## SbSe glass (atomic ratio Sb:Se = 16:84)
an ML model of a learned potential results
density: 4.61 g/cm³

## AlAs0.625Sb0.375/Zn0.375Mg0.625Se0.875Te0.125 on InP(110)
ML-HSE06 with spin–orbit coupling results
remark: this method failed a lab check
hole barrier from the first layer into the second: 1.33 eV

## Na2KRbF6 (space group R-3m)
ML-r2SCAN meta-GGA results
remark: without LO-TO splitting
highest zone-center phonon: 430 cm-1

## hexagonal GaN(11-20)/cubic CdSe(110) junction
ML-r2SCAN+rVV10 with HSE06 band edges results
valence offset (film less substrate): -0.59 eV